These calculated values have been blurred a little, so none is exact

| Compound | Space group | Case | Method | Remark | Result |
|---|---|---|---|---|---|
| wurtzite GaN | - | interstitial Al diffusion, q = +3 | approximate r2SCAN | - | E<sub>m</sub> in the (0 0 1) plane 0.59 eV |
| diamond-cubic C | - | interstitial Be diffusion, q = +2 | approximate HSE06 | - | 3D migration energy barrier E<sub>m</sub> 1.28 eV |
| zinc-blende GaP | - | interstitial La diffusion, q = +3 | approximate HSE06 | - | 3D migration energy barrier E<sub>m</sub> 0.91 eV |
| MgO | Fm-3m | Be migration by the vacancy mechanism, rock-salt, on Mg's site, paired with a vacancy of Mg, charge -2 | approximate HSE06 | - | 3D migration energy barrier E<sub>m</sub> 1.71 eV |
| fcc Ag | - | migration of the Si<sub>Ag</sub>–v<sub>Ag</sub> pair | approximate r2SCAN | - | 3D migration energy barrier E<sub>m</sub> 0.52 eV |
| ordered zinc-blende Si<sub>0.5</sub>Ge<sub>0.5</sub> | - | interstitial F diffusion, q = -1 | approximate HSE06 | - | 3D migration energy barrier E<sub>m</sub> 1.05 eV |
| monoclinic ZrO<sub>2</sub> | - | interstitial Cr diffusion, q = +3, unpaired electrons: 3 | approximate r2SCAN | - | migration barrier height along [1 0 1] 2.44 eV |
| rhombohedral LaAlO<sub>3</sub> | - | interstitial Pd diffusion, q = +2 | approximate HSE06 | - | 3D migration energy barrier E<sub>m</sub> 3.38 eV |
| TiSi2 | Fddd | Ga migration by the vacancy mechanism, C54, on Ti's site, paired with a vacancy of Ti | approximate r2SCAN | - | migration barrier height along [1 0 -1] 3.77 eV |
| bulk 2H-MoS<sub>2</sub> | - | interstitial Fe diffusion, q = 0, unpaired electrons: 2 | approximate HSE06 | By the program's test, r2SCAN's top is a crossing of two electronic states, and not a smooth saddle; In r2SCAN, at the highest saddle, 1.0 electrons are in levels that lie above the host's conduction edge or under 0.15 eV below it, so they may be the host's, and the defect may not hold this charge there | E<sub>m</sub> in the (0 0 1) plane 0.24 eV |
| fluorite-type CaF<sub>2</sub> | - | interstitial C diffusion, q = -2, unpaired electrons: 2 | approximate HSE06 | In r2SCAN a form with the displaced host atom further from the guest, or the host further rearranged, lies up to 0.3 eV below the lowest compact form | E<sub>m</sub> in the (1 1 1) plane 0.21 eV |
| hexagonal BN | - | migration of the As<sub>N</sub>–v<sub>N</sub> pair, q = +1 | approximate HSE06 | - | E<sub>m</sub> in the (0 0 1) plane 5.32 eV |
| SrTiO3 | I4/mcm | In migration by the interstitial mechanism, tetragonal, charge +3 | approximate r2SCAN | - | 3D migration energy barrier E<sub>m</sub> 0.53 eV |
| La2O3 | P-3m1 | Al migration by the interstitial mechanism, hexagonal, charge +1 | approximate r2SCAN | The lowest form's or the saddle's largest moves, in the smaller cell and then in HSE06, add up to over 0.8 Å, so HSE06's value is less sure | E<sub>m</sub> in the (0 0 1) plane 1.55 eV |
| Y3Al5O12 | Ia-3d | Na migration by the interstitial mechanism, garnet, charge +1 | approximate HSE06 | - | migration barrier height along [1 -1 1] 0.65 eV |
| GaSb | F-43m | H migration by the interstitial mechanism, zinc-blende, charge +1 | approximate r2SCAN | - | 3D migration energy barrier E<sub>m</sub> 0.61 eV |